Machine-learning estimates, not calculations

| formula | method | remark | work of separation W_sep [J m-2] |
|---|---|---|---|
| antifluorite K2Te(111)/orthorhombic Ca3VN3(010) interface | surrogate r²SCAN+rVV10 | - | 0.45 |
| orthorhombic PtSi(101)/monoclinic TaAs2(20-1) interface | surrogate r²SCAN+rVV10 | - | 2.1 |
| W(110)/SnO(001) | surrogate r²SCAN+rVV10 | this method failed a lab check: a work of adhesion's change between two substrates | 1.71 |
| Ir(111)/N-ended Ta2N(11−21) | surrogate r²SCAN+rVV10 | this method has passed no lab check, and failed one on pairs that react | 3.35 |
| cubic PdCu3(111)/γ-Ni(100) interface | surrogate r²SCAN+rVV10 | - | 3.81 |
| cubic VN(100)/hexagonal MoP(0001) interface | surrogate r²SCAN+rVV10 | - | 3.73 |
| La(111) on Mg-ended MgB2(0001) (aluminium diboride structure) | surrogate r²SCAN+rVV10 | this method has passed no lab check, and failed one on pairs that react | 1.8 |
| tetragonal TiSb2(101)/monoclinic ZnV2O6(10-1) interface | surrogate r²SCAN+rVV10 | this method failed a lab check: work of separation | 1.1 |
| hexagonal Tb(10-11)/hexagonal Zr5Al3C(10-10) interface | surrogate r²SCAN+rVV10 | - | 2.55 |
| tetragonal BaSe3(100)/rhombohedral Ca2PI(0001) interface | surrogate r²SCAN+rVV10 | - | 0.7 |
| Pm-3m YbIn(111) on P63/mmc V2AlC(0001) | surrogate r²SCAN+rVV10 | - | 3.05 |
| orthorhombic CoB(210)/tetragonal Sr3Ti2O7(001) interface | surrogate r²SCAN+rVV10 | this method failed a lab check: work of separation | 1.6 |
| cubic ZrRu(100)/orthorhombic Ni2Si(100) interface | surrogate r²SCAN+rVV10 | - | 4.68 |
| cubic YIr2(111)/tetragonal CuAu(110) interface | surrogate r²SCAN+rVV10 | - | 3.11 |
| hexagonal Pt2B(0001)/orthorhombic Cu2SnTe3(101) interface | surrogate r²SCAN+rVV10 | - | 1.85 |
| cubic YZn(111)/rhombohedral Ca2PI(0001) interface | surrogate r²SCAN+rVV10 | this method failed a lab check: work of separation | 0.6 |